Compound, Space group, Functional, Result
Y3NiIn5, P-62m, ML-DFT-r2SCAN, highest plasma frequency 2.79 eV
ZnIn2, I4/mcm, ML-DFT-r2SCAN, reflectance (633 nm) 90.4 %
SrIrFGe2, P4/nmm, ML-DFT-r2SCAN, reflectance (550 nm) 48.0 %
ZrAl3O, P4/mmm, ML-DFT-PBEsol, Young's modulus 129 GPa
Cs4Te2SCl14, C2221, ML-r2SCAN with spin–orbit coupling, conduction spin splitting coefficient α 0.0889 eV Å
Fr2NaLi2I5, C2/m, ML-r2SCAN+rVV10 shifted to the HSE06 gap, direct absorption at 589 nm 0.0 per μm
Pt3Pb2, Pnma, ML-DFT-r2SCAN, resistivity times mean free path along worst axis 31.9 ×10⁻¹⁶ Ω m²
Sb2SSe2, R3m, ML-r2SCAN+rVV10 and r2SCAN, largest harvesting figure 3.62 GPa
Tc6Cu5Ir, Immm, ML-DFT-r2SCAN, density 11.6 g/cm³
Y5GeS4, Immm, ML-DFT-r2SCAN, interband ε2 (2 eV) 3.61
Mg5Pd6Al, Immm, ML-DFT-r2SCAN, Poisson ratio 0.368
Zr2ZnB2, P4/mbm, ML-DFT-r2SCAN, interband ε2 (1 eV) 25.3
Ba8Sr4Te3S9, I4/mmm, ML-r2SCAN with spin–orbit coupling, valence spin splitting coefficient α 0.0000 eV Å
La6IrO12, R-3, ML-DFT-r2SCAN, magnetic moment 0.001 μB/atom
SrY2InO, P4/mmm, ML-DFT-r2SCAN, interband ε2 (1.5 eV) 26.3
Ca8Sc4Nb3Ge16Pt9, Fmmm, ML-DFT-r2SCAN, unscreened plasma energy of free electrons 2.37 eV